orthorhombic intermetallic ScAu8In [Pbam, no. 55] | ML-r2SCAN | plasma energy 4.9 eV
trigonal intermetallic Ta5Zn [P3, no. 143] | ML-r2SCAN | plasma energy 3.6 eV
orthorhombic intermetallic Y3NiZn2 [Pnma, no. 62] | ML-r2SCAN | plasma energy 2.0 eV
monoclinic Ag2Ta2Se5 (silver tantalum selenide) [P21/c, no. 14] | ML-r2SCAN+rVV10 | plasma energy 1.4 eV
Ti3Si3P2OsRh15 [Cm] | ML-r2SCAN | plasma energy 2.5 eV
tetragonal intermetallic TaNb5Rh2 [P-4m2, no. 115] | ML-r2SCAN | plasma energy 3.7 eV
monoclinic intermetallic Mg8AuGa2 [C2/m, no. 12] | ML-r2SCAN | plasma energy 5.1 eV
hexagonal Ni2NbSb (nickel niobium antimonide) [P63/mmc, no. 194] | ML-r2SCAN | plasma energy 2.2 eV
tetragonal Sb2Fe2Co2GaAl [P-4m2, no. 115] | ML-r2SCAN | plasma energy 3.0 eV
monoclinic intermetallic FeCo6In3 [P21/m, no. 11] | ML-r2SCAN | plasma energy 4.5 eV
tetragonal intermetallic Sc4Ga4FePd3 [I4/mmm, no. 139] | ML-r2SCAN | plasma energy 2.8 eV
cubic intermetallic NaCd12In [Fm-3c, no. 226] | ML-r2SCAN | plasma energy 5.0 eV
Fe2CuMg [Cmm2] | ML-r2SCAN | plasma energy 5.4 eV
monoclinic intermetallic DyMnNb [P2/m, no. 10] | ML-r2SCAN | plasma energy 2.2 eV
trigonal Pd5C3Bi [P-3m1, no. 164] | ML-r2SCAN | plasma energy 4.5 eV
hexagonal intermetallic Ir2Sn3 [P63/mmc, no. 194] | ML-r2SCAN | plasma energy 5.1 eV
tetragonal Fe3Co4Ge (iron cobalt germanide) [P4/mmm, no. 123] | ML-r2SCAN | plasma energy 5.5 eV
orthorhombic ThNiC2 (thorium nickel carbide) [Amm2, no. 38] | ML-r2SCAN | plasma energy 3.2 eV
rhombohedral ZrCl (zirconium chloride) [R-3m, no. 166] | ML-r2SCAN+rVV10 | plasma energy 1.0 eV
tetragonal intermetallic Sr2Au2Sn [P4/mbm, no. 127] | ML-r2SCAN | plasma energy 4.3 eV
Dy3PdCo2 [P4/mmm] | ML-r2SCAN | plasma energy 3.9 eV
Hf2ZrSiTe2Se2 [R-3m] | ML-r2SCAN | plasma energy 2.5 eV
trigonal Pt9Ca3GeB2 [P-3m1, no. 164] | ML-r2SCAN | plasma energy 3.3 eV
CsCu4S3 [P4/mmm] | ML-r2SCAN | plasma energy 2.0 eV
tetragonal Au3BiV12Sc2C10 [P4/mmm, no. 123] | ML-r2SCAN | r2SCAN plasma frequency 2.9 eV
Ti3Ir2AgGaAl2 [Amm2] | ML-r2SCAN | plasma energy 1.5 eV
tetragonal intermetallic Sc2Ru5InPd2 [P4/mbm, no. 127] | ML-r2SCAN | plasma energy 3.3 eV
orthorhombic intermetallic Pd3Zn5 [Cmmm, no. 65] | ML-r2SCAN | plasma energy 6.8 eV
monoclinic BiLa4As2N [P2/m, no. 10] | ML-r2SCAN+rVV10 | plasma energy 0.7 eV
orthorhombic intermetallic CoRu5Al6 [Cmmm, no. 65] | ML-r2SCAN | plasma energy 5.4 eV
tetragonal LaGeAgAl2 [P4/nmm, no. 129] | ML-r2SCAN | plasma energy 3.2 eV
triclinic Li4Cr3UO12 (lithium chromium uranium oxide) [P1, no. 1] | ML-r2SCAN, from the Fermi surface | direction-averaged plasma frequency 0.6 eV